| Formula | Symmetry | Method | Remark | Result |
|---|---|---|---|---|
| Sr2Au5Zn5 | Pmmm | ML-GGA-PBEsol | - | resistivity at 300 K 17 μΩ cm |
| Li7Mg4Zr12N24 | P42/mmc | ML-DFT-LDA | - | bulk modulus 185 GPa |
| In<sub>0.5</sub>Al<sub>0.125</sub>Ga<sub>0.375</sub>As/InAlAs (31.25% In), coherently strained to (001)-oriented In<sub>0.0625</sub>Al<sub>0.9375</sub>As | - | ML-HSE06+SOC | this method failed a lab check | electron barrier from the first layer into the second 0.6 eV |
| Ga<sub>6</sub>UO<sub>12</sub> | R-3 | ML-HSE06 hybrid DFT | without LO-TO splitting | highest zone-center phonon frequency 832 cm⁻¹ |
| La<sub>0.5</sub>Bi<sub>0.5</sub>ScO<sub>3</sub>/PbTiO<sub>3</sub>, coherently strained to (001)-oriented YLuO<sub>3</sub> | - | an ML model of a dielectric-dependent hybrid+SOC | this method failed a lab check | hole barrier from the first layer into the second -0.3 eV |
| NaCaVCl<sub>6</sub> | P-31c | ML-HSE06 hybrid DFT | - | estimated band gap 2.9 eV |
| Ba<sub>6</sub>Pr<sub>2</sub>Mg<sub>3</sub>Bi<sub>5</sub> | P1 | ML-r2SCAN+rVV10 | - | plasma frequency 1.2 eV |
| amorphous Co82Ta6B8Ga4 | - | ML-r2SCAN meta-GGA | a learned potential made the glass | density 9.5 g/cm³ |